Surrogate-model predictions

Formula, Theory, Remark, Work of separation [J/m²]
CoAl(110) on MgF2(110) (rutile structure), ML-predicted r2SCAN+rVV10, this method failed a lab check: a work of adhesion's change between two substrates, 0.62
LaSb(100) on Ni3S2(10-11), ML-predicted r2SCAN+rVV10, -, 1.2